Estimates, from a fitted model

Typical value at room temperature, ML-estimated band gap E_g of ScSI: 2.6 eV
Typical value at room temperature, ML-estimated band gap E_g of triclinic PdBeV₄O₁₂ (palladium beryllium vanadium oxide) (P1, #1): 0.43 eV
Typical value at room temperature, ML-estimated band gap E_g of KTa₀.₀₈Nb₀.₉₂TeO₆: 3.2 eV
Typical value at room temperature, ML-estimated band gap E_g of Cs₀.₈Rb₁.₂SnCBr₆: 2.1 eV
Typical value at room temperature, ML-estimated band gap E_g of CsI₀.₉₈Cl₀.₀₂: 6.2 eV
Typical value at room temperature, ML-estimated band gap E_g of Na₂Si₂Se₅: 2.9 eV
Typical value at room temperature, ML-estimated band gap E_g of RbZn(BO2)3: 5.1 eV
Typical value at room temperature, ML-estimated band gap E_g of Cr₁₂H₄N₆O₁₁: 2.5 eV
Typical value at room temperature, ML-estimated band gap E_g of Cs3AgBi2Se4O13: 3.2 eV
Typical value at room temperature, ML-estimated band gap E_g of Ba₂Sb₂Se₃O₂: 2.3 eV
Typical value at room temperature, ML-estimated band gap E_g of Nd(GaTe2)3: 0.57 eV
Typical value at room temperature, ML-estimated band gap E_g of Rb₀.₈Cs₀.₂ScSe₂O₆: 5.0 eV
Typical value at room temperature, ML-estimated band gap E_g of Na₂NiH₄Se₁.₈₅S₀.₁₅O₁₀: 4.1 eV
Typical value at room temperature, ML-estimated band gap E_g of Li₀.₅Cd₁.₃₇Ge₀.₆₃Ga₀.₅N₃: 1.8 eV
Typical value at room temperature, ML-estimated band gap E_g of CS0.06O1.94: 8.0 eV
Typical value at room temperature, ML-estimated band gap E_g of LiGa₀.₃₂In₀.₆₈Te₂ (lithium gallium indium telluride): 1.4 eV